Properties predicted by machine learning for real and hypothetical materials (not first-principles results).

compound, symmetry, system, theory, remark, result
6H-SiC(0001) contacted by ReB₂, -, -, ML-DFT (r2SCAN), -, specific interfacial energy 2.67 J/m²
AlY₆O₆N₃, Cmcm, "neutral O vacancy, O-rich", ML-DFT (r2SCAN), -, formation energy 6.41 eV
MoLaSbO₆, P2₁/m, -, ML-DFT (r2SCAN), -, predicted Eg 3.11 eV
Rh₇Cu₃Sr₁₃O₃₀, C2, -, "ML-r2SCAN, quasi-harmonic to first order", -, mean linear thermal expansion coefficient at room temperature from r2SCAN 10.9 ppm/°C
Ga₈SbAs₇, P6₃/mmc, "substitutional Ge impurity at the As site, in the growth that favours it most", ML-r2SCAN with HSE06 band edges, further charges may be stable, defect formation enthalpy with the Fermi energy at midgap 0.06 eV
Ga₅Si₃, I4/mcm, "migration of the Ga vacancy, path: the easiest", ML-r2SCAN on a learned potential's paths, -, diffusion energy barrier 0.35 eV
Pt₆Rh₂P₃ (332) surface, I4₁md, -, ML-RPBE, -, RPBE adsorption energy of NH₂ -0.13 eV
PdIn on Ge(001), -, -, ML-DFT (r2SCAN), -, specific interfacial energy 0.75 J/m²
ScAlN₂(010) (Pmc2₁) [wurtzite (10-10)] covered by K₂SnCl₆(110) (Fm3̄m), -, -, ML-r2SCAN+rVV10 with HSE06 band edges, -, valence band offset ΔEv (positive if lower in ScAlN₂) -2.62 eV
SiRu₂Rh, P4/mmm, -, ML-DFT (r2SCAN), -, plasma frequency ωp 6.14 eV
HgLu₂Te₄, Fd3̄m, -, ML-r2SCAN+rVV10, without LO-TO splitting, maximum zone-center phonon frequency (no LO-TO splitting) 170 1/cm
SnNb₂B₃, Cmmm, -, ML-DFT (r2SCAN), -, predicted Eg 0.00 eV
Pd₂MnZr₂, C2/m, -, ML-DFT (r2SCAN), -, formation energy from the elements -0.51 eV/atom
Al₃AgAs₂S₂, P4̄m2, -, ML-HSEsol, -, low-frequency dielectric constant 8.5
NiTe2N6, C2/m, -, ML-r2SCAN+rVV10, -, electron band mass 1.04 m0
Ga₂AsSb(001) contacted by YNi, -, -, ML-r2SCAN with HSE06 band edges, this method failed a lab check, electron Schottky barrier -0.14 eV